# Neural-network predictions for real and hypothetical materials

With ML-r²SCAN, we obtain for ZrPtIn5 intermetallic (space group #123) a formation energy of -0.4 eV atom⁻¹. With ML-r²SCAN, we obtain for Sr2Cu4Sn3Zn intermetallic (space group #183) a formation energy of -0.3 eV atom⁻¹. Calculations on lead magnesium selenide (Pb4MgSe5) (space group #12) with ML-r2SCAN+rVV10 yield a formation energy of -0.8 eV atom⁻¹. With ML-r²SCAN, we obtain for Pd13Bi2 intermetallic (space group #2) a formation energy of -0.1 eV atom⁻¹. Calculations on Al(NO3)2F (space group P21/c) with ML-r2SCAN+rVV10 yield a formation energy of -1.2 eV atom⁻¹. With ML-r2SCAN+rVV10, we obtain for strontium nickel bismuth nitride (Sr12Ni6Bi8N5) (space group #5) a formation energy of -0.8 eV atom⁻¹. Calculations on AlCrPuRb2S6 (space group #142) with ML-r²SCAN yield a formation energy of -1.5 eV atom⁻¹. With ML-r²SCAN, we obtain for LaNbO4 (space group I41/amd) a formation energy of -3.4 eV atom⁻¹. With ML-r²SCAN, we obtain for Mg3Zr12Zn (space group P4/mmm) a formation energy of 0.0 eV atom⁻¹. With ML-r²SCAN, we obtain for hafnium zirconium thallium nitride (Hf3ZrTlN3) (space group #160) a formation energy of -1.4 eV atom⁻¹. With ML-r²SCAN, we obtain for Ca2Mg3Al3Ag4 intermetallic (space group #1) a formation energy of -0.2 eV atom⁻¹. With ML-r²SCAN, we obtain for Ga2Zn intermetallic (space group #65) a formation energy of 0.1 eV atom⁻¹.